Provenance: each value below was estimated by a machine-learned model emulating the named method, and none was calculated or measured. Some random noise has been added.

In the ML-HSE06 description of a complex of an Ag interstitial and an O interstitial in zinc-blende SiGe (modeled as an ordered alloy), the binding energy (positive if they attract) (between neutral defects) is about 0.73 eV.
Note that the ML-HSE06 binding energy (positive if they attract) (between neutral defects) for the Nb_Ge–Sc_i center in zinc-blende SiGe (alloy with ordered site occupancy) is 1.6 eV.
Within the ML-HSE06 approximation, the interstitial-to-cluster binding energy for interstitial vanadium attached to a vacancy with four Mg on neighbouring lattice sites in α-Ge (remark: all defects neutral) takes the value 2.7 eV.
Method: ML-HSE06; property: association energy (neutral defects, positive if bound); structure: Mn on Ge's site next to interstitial Ag in zinc-blende SiGe (F-43m, an ordered alloy); value: 2.0 eV.
What does ML-HSE06 give for the binding energy (positive if they attract) (between neutral defects) of a hydrogen interstitial defect paired with a sodium-for-germanium substitution in zinc-blende SiGe (ordered mixed crystal)? 2.8 eV.
Property: cluster binding energy (isolated neutral vacancy and dopants minus the neutral cluster); system: a vacancy whose nearest neighbours include one B and two Sn in Ge; ML-HSE06 value: 1.5 eV.
Question: For the Mg$_{Si}$–Bi$_{Si}$ pair in zincblende Si$_{0.5}$Ge$_{0.5}$ (F$\bar{4}$3m, no. 216, an ordered alloy), what is the binding energy of the complex for neutral defects (energy cost of separating the pair) in ML-HSE06? Answer: 1.4 eV.
For one molybdenum atom in an interstitial position attached to a cluster of one Be substituted next to a vacancy in diamond-cubic Ge (Fd-3m), the ML-HSE06 attachment energy (one extra neutral interstitial joining a neutral cluster, positive if bound) is 2.9 eV.
In the case of the complex formed by nickel at an interstitial site and substitutional tin in germanium, the binding energy of the complex for neutral pair from neutral constituents (positive means attraction) from ML-HSE06 is 0.3 eV.
Going by ML-HSE06, the binding energy of the complex (positive if bound) for neutral pair from neutral constituents for Cd on Ge's site next to Co on Si's site in zinc-blende SiGe (F-43m, an ordered alloy) should be 0.4 eV.
The predicted binding energy Eb for neutral defects (isolated defects minus complex) for the P–Zr complex (P_Si–Zrᵢ) in zinc-blende Si₀.₅Ge₀.₅ (atomically ordered alloy), using ML-HSE06, is 0.8 eV.
For Feᵢ-Agᵢ in Si (silicon), the binding energy of the complex (neutral defects, positive if bound) expected from ML-HSE06 is about 0.60 eV.
The binding energy (neutral pair from neutral constituents, isolated defects minus complex) obtained with ML-HSE06 for the complex formed by an arsenic substitutional on germanium and a strontium substitutional on germanium in zincblende SiGe (alloy with ordered site occupancy) is 1.3 eV.
